Estimates, from a fitted model

Columns: ML-estimated lattice constant a [Å]; ML-estimated Debye temperature θ_D [K]; ML-estimated thermal conductivity [W/(cm K)]; ML-estimated bulk modulus [GPa]; ML-estimated mean atomic volume [Å³]
Ca5Ho8Mn4O21 (calcium holmium manganese oxide) (I4/m) is 9.10 420 0.0222 138 13.11
CaCu9Si4 (calcium copper silicide) (I4/mcm) is 8.24 400 0.336 124 13.31
Cr2GaC0.81N0.19 (P63/mmc) is 3.145 510 0.0487 187 11.32
AgSn0.83In0.17Se2 (Fm-3m) is 6.246 170 0.00358 54 23.8
Tb2TiGa5C2 (terbium titanium gallium carbide) (P4/mbm) is 4.824 350 0.149 107 16.05
Si2Pd (Fm-3m) is 5.774 310 0.296 138 15.41
B0.98N0.02 (R-3m) is 6.054 1400 0.59 197 7.48
AlMgV4O8 (Fd-3m) is 8.01 620 0.066 189 10.19
La5Mg5O12Mn4Si6 (P4/mmm) is 4.150 440 0.0226 109 14.56
V4CuO2 (vanadium copper oxide) (I4/mcm) is 8.35 460 0.056 191 11.21
NaNiP (sodium nickel phosphide) (P4/nmm) is 3.836 350 0.143 58 16.61
Ba-Y-Ni compound BaY4Ni (F-43m) is 12.54 180 0.0082 34.2 32.3
Nd5Ni2Sb (neodymium nickel antimonide) (I4/mcm) is 8.96 190 0.0173 51 26.5
Rb-In-Nd compound RbIn2Nd4 (I4/mcm) is 9.27 150 0.0102 29.8 34.4
NaAgS (sodium silver sulfide) (P4/nmm) is 4.704 260 0.0097 44.5 20.1
ZnGaW2 (P63/mmc) is 4.049 330 0.255 197 15.15
Ba7I2F12 (P-6) is 6.66 240 0.0169 51 21.1
RePCl4 (I4) is 9.28 150 0.0200 14.8 25.9
Cr-Zn-In compound CrZn6In3 (P6_322) is 8.84 230 0.200 73 17.72
NdGa3H12 (Fm-3c) is 10.03 260 0.0320 13.9 13.68
Cl50O2 (P-4n2) is 9.34 140 0.0124 6.5 28.2
MnK2GeTe4 (I-42m) is 8.68 150 0.0078 18.1 32.9
Cs2BaHg2C8N8 (P4/mmm) is 10.56 130 0.0137 14.3 23.8
NdGe2Sb2 (I4/mmm) is 4.766 250 0.125 64 25.0